Values estimated by a neural network for known or invented materials (not calculations).

Q: What does ML-r2SCAN meta-GGA give for Mg3Ag6Pd2Pt4 (space group P4/mmm)?
A: The C66 is 52 GPa.

Q: What does ML-r2SCAN meta-GGA give for AsHf15O32 (space group P1)?
A: The C12 is 148 GPa.

Q: What does ML-r²SCAN+rVV10 and r²SCAN give for Rb2S3Sc2Te (space group C2)?
A: The maximum longitudinal piezoelectric strain coefficient is 5 pC/N.

Task: estimate the ML-r²SCAN shifted to the HSE06 gap result for Mg3S5Sr2 (space group Pnnm).
Answer: n∞ 2.1

Q: What does ML-r²SCAN+U give for B2BiMnO6 (space group P-1)?
A: The separation of the two highest valence bands in the VBM spin channel is 0.64 eV.

Task: estimate the ML-r²SCAN+rVV10 result for KH2I (space group Cmcm).
Answer: energy offset between the first and second valence bands 0.01 eV

Task: estimate the ML-r²SCAN+rVV10 result for MgOTl3 (space group Imm2).
Answer: minimum principal-axis bare plasma energy ħω_p,min 2.4 eV

Task: estimate the ML-r2SCAN meta-GGA result for Ca5Cu3Rh2Zn5 (space group P-3m1).
Answer: bulk resistivity × electron mean free path 19 ×10⁻¹⁶ Ω m²

Task: estimate the ML-r²SCAN+rVV10 result for B2S6Sr3 (space group C2/c).
Answer: ΔE to next CB 0.1 eV

Task: estimate the ML-r2SCAN meta-GGA result for Co2Cu3Mn4Y6 (space group P-3m1).
Answer: B/G 2.0

Task: estimate the ML-r²SCAN+rVV10 shifted to the HSE06 gap result for CdGe11H11O8P3 (space group P-1).
Answer: optical anisotropy Δn (589 nm) 0.15

Q: What does ML-r²SCAN+rVV10 give for AgBr6HfRb (space group P-31c)?
A: The me* (∥ ab) is 3 m0.

Task: estimate the ML-r2SCAN meta-GGA result for AlAuV6 (space group Pm-3).
Answer: R(650 nm) 61 %

Task: estimate the ML-r²SCAN+rVV10 result for the Cr(110)/MgAl2O4(001) interface.
Answer: equilibrium interfacial distance d0 2.0 angstrom

Q: What does ML-r²SCAN shifted to the HSE06 gap give for Ag2PaS5Sr2 (space group C2/m)?
A: The ideal solar cell efficiency η (thickness L = 0.5 μm, direct absorption) is 15 %.

Q: What does ML-r2SCAN meta-GGA give for Ca2BeZrS5 (space group Cmc21)?
A: The position of the strongest infrared absorption band is 359 1/cm.